Learned estimates of DFT results for real and hypothetical materials (not simulated directly):

* tetragonal AgGaS2 (101)/tetragonal PrSF (001) stack: ML-r2SCAN+rVV10 with HSE06 band edges (remark: 4f levels left out) conduction band discontinuity ΔEc (positive if higher in AgGaS2) 1.14 eV